About these data: all values are estimated by a machine-learned model of the named method and are neither calculated nor measured. Some random noise has been added.

Question: For boron at an interstitial site placed at the Er5Si3-on-SiGe(100) interface (remark: an idealized interface), what is the segregation energy (negative when the best interface site is more stable than a site inside the semiconductor) in ML-predicted DFT (r2SCAN)? Answer: -3.57 eV.
Property: segregation energy (minimum dopant energy over interface sites minus its energy within the semiconductor); system: an extra sodium atom between lattice sites sitting between the Ta2Ni film and the Si(100) surface (remark: an idealized interface); ML-predicted DFT (r2SCAN) value: -0.83 eV.
Modelling the Zr0.6Tm0.4O1.54N0.17/Si(100) interface with sulfur at an interstitial site (remark: an idealized interface; a learned potential made the glass) with ML-predicted DFT (r2SCAN), one finds that the interfacial segregation energy is -2.0 eV.
The segregation energy (minimum dopant energy over interface sites minus its energy within the semiconductor) that ML-predicted DFT (r2SCAN) assigns to interstitial iron placed at the NiAs (NiAs type)-on-Ge(100) interface (remark: an idealized interface) is -2.83 eV.
What does ML-predicted DFT (r2SCAN) give for the interfacial segregation energy of the vanadium interstitial in the interfacial region of Gd/Si(100) (remark: an idealized interface)? -2.45 eV.
For an interface between V3Ge (relaxed from COD 1538974) and SiGe(100) containing the boron-on-Si substitution (remark: an idealized interface), the bulk-to-interface segregation energy at the ML-predicted DFT (r2SCAN) level of theory is -0.6 eV.
Next is an interstitial vanadium atom at the buried interface of Zr5Ge3-covered Si(110) (remark: an idealized interface), where ML-predicted DFT (r2SCAN) puts the segregation energy (final minus initial energy as the dopant leaves the semiconductor interior for the best interface site) at -2.37 eV.
Method: ML-predicted DFT (r2SCAN); property: bulk-to-interface segregation energy; structure: an interface between HfAl3 and Ge(110) containing copper at an interstitial site (remark: an idealized interface); value: -1.7 eV.
At the ML-predicted DFT (r2SCAN) level, the minimum segregation energy (interface minus semiconductor interior, at the most favourable site) for a single copper interstitial at the boundary between SiGe(110) and a film of PdSi (remark: an idealized interface) is about -2.2 eV.
Entry for germanium on a host lattice site at the junction of BaGe and Si(100) (remark: an idealized interface): ML-predicted DFT (r2SCAN) interfacial dopant segregation energy = about 0.5 eV.
The bulk-to-interface transfer energy (dopant energy at the best interface site minus that in the semiconductor) that ML-predicted DFT (r2SCAN) assigns to a single selenium atom replacing Si in the interfacial region of AuAl2 (fluorite type)/Si(100) (remark: an idealized interface) is about -2.4 eV.
For gallium substituting for Ge at the interface of Ge(100) with an overlayer of TiSi2 (C54) (remark: an idealized interface), the segregation energy (minimum dopant energy over interface sites minus its energy within the semiconductor) at the ML-predicted DFT (r2SCAN) level of theory is -0.3 eV.
Property: segregation energy (energy change on moving the dopant from inside the semiconductor to its most stable interface site); system: a single antimony atom replacing Si at the interface that SiGe(100) forms with Al0.9Mg0.1O1.45 (remark: an idealized interface; a learned potential made the glass); ML-predicted DFT (r2SCAN) value: about -0.7 eV.
Going by ML-predicted DFT (r2SCAN), the dopant segregation energy (positive if the dopant prefers the semiconductor interior to every interface site) for interstitial aluminum at the buried interface of Zr0.6Tm0.4O1.54N0.17-covered Si(100) (remark: an idealized interface; a learned potential made the glass) should be -7.38 eV.
The ML-predicted DFT (r2SCAN) number for the interface segregation energy (referenced to the dopant inside the semiconductor, negative if the best interface site attracts it) of substitutional selenium on the Ge site placed at the TiN-on-Ge(100) interface (remark: an idealized interface) is -3.4 eV.
The value we adopt for the ML-predicted DFT (r2SCAN) minimum segregation energy (interface minus semiconductor interior, at the most favourable site) of interstitial nitrogen sitting between the Pt3Sn film and the Si(100) surface (remark: an idealized interface) is -2.6 eV.
ML-predicted DFT (r2SCAN) | Ni on Si(100) with chlorine at an interstitial site at the interface (remark: an idealized interface) | minimum segregation energy (interface minus semiconductor interior, at the most favourable site) | about -2.7 eV
